Machine-learning estimates, not calculations

HfSiO$_{4}$ in #141, Cl–Al complex (ClO–AlSi) by ML-HSE06 => association energy for $\mathrm{Al_{Si}}^{+}$ + $\mathrm{Cl_{O}}^{+}$ ⇌ ($\mathrm{Al_{Si}}$-$\mathrm{Cl_{O}}$)$^{2+}$ (isolated defects minus complex) 1.05 eV
wurtzite ZnO in P63mc, Na on Zn's site next to interstitial C by ML-HSE06 => association energy for Fermi level in the middle of the gap (isolated defects minus complex) 1.32 eV
ordered Hf$_{0.5}$Zr$_{0.5}$O$_{2}$ in #7, B–As complex (BHf–AsZr), compositionally ordered alloy by ML-predicted HSE06 => association energy for $\mathrm{As_{Zr}}^{+}$ + $\mathrm{B_{Hf}}^{0}$ ⇌ ($\mathrm{As_{Zr}}$-$\mathrm{B_{Hf}}$)$^{+}$ (isolated defects minus complex) 0.64 eV
GaAs, F–As complex ($\mathrm{F_{i}}$–$\mathrm{As_{Ga}}$) by surrogate HSE06 => association energy for Fermi level at the valence band maximum (isolated defects minus complex) 0.44 eV
hexagonal GeO$_{2}$, W–Ta complex (WGe–TaGe) by ML-HSE06 => association energy for neutral pair from neutral constituents (isolated defects minus complex) 0.59 eV
h-BN in P63/mmc, Hf on B's site next to Nb on B's site by ML-estimated HSE06 => association energy for $\mathrm{Hf_{B}}^{-}$ + $\mathrm{Nb_{B}}^{-}$ ⇌ ($\mathrm{Hf_{B}}$-$\mathrm{Nb_{B}}$)$^{2-}$ (isolated defects minus complex) 1.32 eV
m-HfO$_{2}$, Ti–P complex (TiHf–PO) by surrogate HSE06 => association energy for $\mathrm{P_{O}}^{5+}$ + $\mathrm{Ti_{Hf}}^{0}$ ⇌ ($\mathrm{P_{O}}$-$\mathrm{Ti_{Hf}}$)$^{5+}$ (isolated defects minus complex) 1.23 eV
GaSb, P–Li complex (PSb–LiGa) by ML-predicted HSE06 => association energy for neutral pair from neutral constituents (isolated defects minus complex) 0.31 eV